C5H7N3O2Se in P21/c; ML-r2SCAN+rVV10; effective mass (holes) 5.6 m_e
ordered BeBr1.5Cl0.5 in No. 8; ML-r2SCAN+rVV10; effective mass (holes) 3.7 m_e
Sc2Bi2Te3Se3 in R32; ML-r2SCAN+rVV10; effective mass (holes) 0.51 m_e
SnSrHf2O6 (tin strontium hafnium oxide) in No. 107; ML-r2SCAN; effective mass (holes) 0.98 m_e
Cs2KYBr6 (cesium potassium yttrium bromide) in No. 225; ML-r2SCAN+rVV10; effective mass (holes) 2.33 m_e
TlCo2Br6Cl2 in No. 2; ML-r2SCAN+U+rVV10; effective mass (holes) 4.1 m_e
Sr2Ag2USe5 in Immm; ML-r2SCAN+rVV10; effective mass (holes) 1.17 m_e
C9H13CuN4S4 in No. 2; ML-r2SCAN+rVV10; effective mass (holes) 7.8 m_e
Fr2Hf(NH2)6 in No. 147; ML-r2SCAN+rVV10; effective mass (holes) 3.4 m_e
Ba3Be3Al4Zn2Te14 in No. 15; ML-r2SCAN+rVV10; effective mass (holes) 0.79 m_e
Li4Mo3O8 in C2; ML-r2SCAN+U; effective mass (holes) 5.0 m_e
Cs3InF6 (cesium indium fluoride) in No. 225; ML-r2SCAN; effective mass (holes) 6.4 m_e